Pt3Au4In2Ga2 (P-3m1); ML-r²SCAN; permittivity at 633 nm (ε1) -9.2
Mg4AgRh2 (P-1); ML-r²SCAN; permittivity at 633 nm (ε1) -6.5
ZrNbAl3Ni7 (C2/m, #12); ML-r²SCAN; permittivity at 633 nm (ε1) 3.1
Mn3Pt12Sb (P4/mmm, #123); ML-r²SCAN; permittivity at 633 nm (ε1) 0.9
BaHfBi2 (P422); ML-r²SCAN+rVV10; permittivity at 633 nm (ε1) 8.0
TaMo2Co5 (I4/mmm); ML-r²SCAN; permittivity at 633 nm (ε1) 6.0
PtAg5Ni4 (P4/mmm, #123); ML-r²SCAN; permittivity at 633 nm (ε1) -9.6
Mg4InSnRu2Au4 (R3m, #160); ML-r²SCAN; permittivity at 633 nm (ε1) -2.2
Ba10In3Ag2Bi2P3 (I4/m, #87); ML-r²SCAN+rVV10; permittivity at 633 nm (ε1) 7.8
SrPtGa (P21/c, #14); ML-r²SCAN; permittivity at 633 nm (ε1) -3.1
La3Ca2In (P4/mmm, #123); ML-r²SCAN; permittivity at 633 nm (ε1) -7.5
Sc2BiPdSe8 (P21/m); ML-r²SCAN; permittivity at 633 nm (ε1) 9.1
YBa5Ga4 (P4/mmm, #123); ML-r²SCAN; permittivity at 633 nm (ε1) -6.9
ScTiB4 (Immm); ML-r²SCAN; permittivity at 633 nm (ε1) 7.6
Sr2La6Au (Fm-3m, #225); ML-r²SCAN; permittivity at 633 nm (ε1) -10.8
Ba2Zn6Ga3NiP (P1, #1); ML-r²SCAN; permittivity at 633 nm (ε1) 1.6